Surrogate-model predictions

compound; theory; remark; separation work [J m-2]
CuMnAs(100) (P4/nmm)/AlInAs₂(100) (P4̄m2) [zincblende (110)] interface; ML-r²SCAN+rVV10; this method failed a lab check: work of separation; 1.2
ZnSnAs₂(100) (I4̄2d)/AlAs(110) (F4̄3m) interface; ML-r²SCAN+rVV10; -; 1.07
Nb(100) (Im3̄m)/Cu₆Sn₅(110) (C2/c) interface; ML-r²SCAN+rVV10; -; 3.46
P6/mmm ScB2(10-11) on P-3m1 Sc2C(0001); ML-r²SCAN+rVV10; -; 3.05
Im-3m Ta(100) on Immm Na2PtO2(001); ML-r²SCAN+rVV10; this method failed a lab check: work of separation; 1.52
InGaP₂(001) (P4̄m2) [zincblende (100)]/ZnGa₂O₄(100) (Fd3̄m) interface; ML-r²SCAN+rVV10; -; 1.89
NdCd(111) (Pm3̄m)/La₄Ti₃O₁₂(0001) (R3̄) interface; ML-r²SCAN+rVV10; this method failed a lab check: work of separation; 2
Ga₄GeO₈(001) (C2/m)/PrOI(001) (P4/nmm) interface; ML-r²SCAN+rVV10; -; 0.33